A machine-learned model estimated all of the following values to approximate the stated functional; they are not calculations or measurements. Some random noise has been added.

For Ru on Ge's site next to Ru on Si's site in zinc-blende SiGe (F-43m, an ordered alloy), the pairing energy (neutral pair from neutral constituents, positive = bound) expected from estimated HSE06 is about 0.7 eV.
If you need the complex binding energy (positive means attraction) for neutral pair from neutral constituents for a complex of a substitutional niobium atom and a substitutional copper atom in germanium, estimated HSE06 gives 0.9 eV.
The table lists the estimated r²SCAN+rVV10 separation energy per unit area (after relaxation, impurity kept on the side that minimizes the energy) for a layer of CuAu(101) on a substrate of Cu₂O(111) (cuprite type) with 8.6 atoms of Cl per square nanometre sandwiched between them (remark: this method failed a lab check: a work of adhesion's change between two substrates) as 1.0 J m-2.
For a single Cl atom replacing S next to the Cl-on-S substitution in 1L-MoS₂, estimated HSE06 gives the pair binding energy (neutral charge states, negative if unbound) as 0.97 eV.
The predicted dopant segregation energy (best interface site relative to the semiconductor interior, negative if the interface is preferred) for substitutional Sb at the interface of WNi₄ on Si(111) (remark: an idealized interface), using estimated r²SCAN, is -0.52 eV.
The estimated r²SCAN prediction for the interface segregation energy (lowest-energy interface site minus semiconductor bulk site) of the Ta interstitial at the interface that Si(001) forms with amorphous Ga₀.₉Al₀.₁O₁.₅ (remark: an idealized interface; a learned potential made the glass) is -3.6 eV.
For a system consisting of a substitutional As impurity at the O site paired with a substitutional Sc impurity at the Si site in orthorhombic disilicon dinitride oxide (Si2N2O) (No. 36), the estimated HSE06 binding energy for neutral pair from neutral constituents (energy released on pairing) is about 0.6 eV.
